Surrogate-model predictions

formula & space group & case & theory & result \\
\hline
hexagonal GaN & - & Ca on Ga's site next to Y on Ga's site & ML-predicted HSE06 & neutral binding energy -0.01 eV \\
monoclinic HfO2 & P21/c & nearest-neighbor pair of a Be atom at an interstitial site and a F atom occupying an O site & surrogate HSE06 & association energy for F_O(+1) + Be_i(-2) → F_O–Be_i(-1) 1.03 eV \\